Surrogate-model predictions

{"compound": "Fm3̄m TbAs(100)/Pnma Ru₄Si₃(001)", "method": "estimated r²SCAN+rVV10", "W_sep [J/m2]": 2.13}
{"compound": "Fddd TiGe₂(111)/P4̄m2 InGaAs₂(100) [zincblende (110)]", "method": "estimated r²SCAN+rVV10", "remark": "this method failed a lab check: work of separation", "W_sep [J/m2]": 0.96}
{"compound": "CuAu(101) coating on HfSi₂(101) (C49 structure)", "method": "estimated r²SCAN+rVV10", "remark": "this method has passed no lab check, and failed one on pairs that react", "W_sep [J/m2]": 2.54}
{"compound": "P6₃/mmc Ta₂GaC(0001)/P6₃mc PbI₂(0001)", "method": "estimated r²SCAN+rVV10", "remark": "this method failed a lab check: work of separation", "W_sep [J/m2]": 0.7}
{"compound": "P4/mmm MnIr(101)/F4̄3m InSb(110)", "method": "estimated r²SCAN+rVV10", "remark": "this method failed a lab check: work of separation", "W_sep [J/m2]": 1.91}
{"compound": "I-42m Cu2CdSnTe4(001) on I4/mmm Sr3Ti2O7(001)", "method": "estimated r²SCAN+rVV10", "W_sep [J/m2]": 0.51}
{"compound": "Pm-3m Cu3Au(100) on Fd-3m YIr2(100)", "method": "estimated r²SCAN+rVV10", "W_sep [J/m2]": 3.89}
{"compound": "F4̄3m NiMnSb(111)/P4/mmm FePt(101)", "method": "estimated r²SCAN+rVV10", "W_sep [J/m2]": 3.49}
{"compound": "Pnma ZrGe(001)/F4̄3m BN(110)", "method": "estimated r²SCAN+rVV10", "remark": "this method failed a lab check: work of separation", "W_sep [J/m2]": 1.32}
{"compound": "P6₃/mcm Hf₅Si₃(101̄0)/P4̄3m Cu₃NbS₄(110)", "method": "estimated r²SCAN+rVV10", "remark": "this method failed a lab check: work of separation", "W_sep [J/m2]": 2.6}
{"compound": "I41/amd Mo2N(001) on Fm-3m Al(100)", "method": "estimated r²SCAN+rVV10", "W_sep [J/m2]": 2.77}
{"compound": "P6₂22 NbGe₂(101̄0)/Cmc2₁ HfGeTe₄(010)", "method": "estimated r²SCAN+rVV10", "remark": "this method failed a lab check: work of separation", "W_sep [J/m2]": 0.92}
{"compound": "Fm3̄m Rh(110)/Cmc2₁ Ag₂GeS₃(100)", "method": "estimated r²SCAN+rVV10", "remark": "this method failed a lab check: work of separation", "W_sep [J/m2]": 2.04}
{"compound": "Fm3̄m NaH(100)/C2/c BiO₂(100)", "method": "estimated r²SCAN+rVV10", "W_sep [J/m2]": 0.78}
{"compound": "I4̄2d ZnGeP₂(110)/Fddd Sc₂S₃(001)", "method": "estimated r²SCAN+rVV10", "W_sep [J/m2]": 1.18}
{"compound": "Fm3̄m Cs₂TeCl₆(110)/Pnma YAlO₃(001)", "method": "estimated r²SCAN+rVV10", "W_sep [J/m2]": 0.41}
{"compound": "R3̄m AgScO₂(112̄0)/Immm Rb₂PtS₂(011)", "method": "estimated r²SCAN+rVV10", "W_sep [J/m2]": 0.56}
{"compound": "Pt₃Sn(111) coating on Al-terminated Ta₂AlC(0001) (211 MAX structure)", "method": "estimated r²SCAN+rVV10", "remark": "this method has passed no lab check, and failed one on pairs that react", "W_sep [J/m2]": 3.88}
{"compound": "Pbam PbZrO₃(001)/Ima2 Ba₂In₂O₅(100)", "method": "estimated r²SCAN+rVV10", "W_sep [J/m2]": 2.06}
{"compound": "P4₁2₁2 Ti₅Si₄(100)/P6₃/mmc YSF(0001)", "method": "estimated r²SCAN+rVV10", "remark": "this method failed a lab check: work of separation", "W_sep [J/m2]": 1.33}
{"compound": "Pm3̄m LuPd(100)/I4/mcm W₅Si₃(100)", "method": "estimated r²SCAN+rVV10", "W_sep [J/m2]": 3.37}
{"compound": "I4/mmm NbGa₃(001)/P6/mmm YGa₂(101̄1)", "method": "estimated r²SCAN+rVV10", "W_sep [J/m2]": 2.51}
{"compound": "Pnma MoO₃(100)/Fm3̄m Na₂O(111)", "method": "estimated r²SCAN+rVV10", "W_sep [J/m2]": 0.65}
{"compound": "Pm3̄m TmTl(110)/Fm3̄m K₂Se(110)", "method": "estimated r²SCAN+rVV10", "remark": "this method failed a lab check: work of separation", "W_sep [J/m2]": 0.9}
{"compound": "Pmmn Cu₃Al(001)/Pm3̄m YPt₃(100)", "method": "estimated r²SCAN+rVV10", "W_sep [J/m2]": 3.9}
{"compound": "Pm-3m TiIr3(100) on Pm-3m SrMnO3(100)", "method": "estimated r²SCAN+rVV10", "remark": "this method failed a lab check: work of separation", "W_sep [J/m2]": 4.11}
{"compound": "Fm3̄m Pt(100)/I4̄2m Cu₂CdGeTe₄(001)", "method": "estimated r²SCAN+rVV10", "remark": "this method failed a lab check: work of separation", "W_sep [J/m2]": 2.52}
{"compound": "P21/c Ba3P14(010) on R-3m MgCN2(01-12)", "method": "estimated r²SCAN+rVV10", "W_sep [J/m2]": 0.37}
{"compound": "P4₁32 Mo₃Al₂C(110)/Pm3̄m Ca₃BiN(110)", "method": "estimated r²SCAN+rVV10", "remark": "this method failed a lab check: work of separation", "W_sep [J/m2]": 2}
{"compound": "Pm3̄m HoTl(111)/P4/mbm Ta₃B₂(100)", "method": "estimated r²SCAN+rVV10", "W_sep [J/m2]": 3.34}
{"compound": "I4/mmm In(110)/P4/mbm V₃B₂(100)", "method": "estimated r²SCAN+rVV10", "W_sep [J/m2]": 2.81}
{"compound": "Pmmn RuB₂(100)/Fm3̄m Co(100)", "method": "estimated r²SCAN+rVV10", "W_sep [J/m2]": 4.02}